# Properties predicted by machine learning for materials that may not exist

We ran ML-r2SCAN meta-GGA on triclinic AlSrGeN3 in P-1, #2 and found that its electron polaron effective mass is 0.394 m0.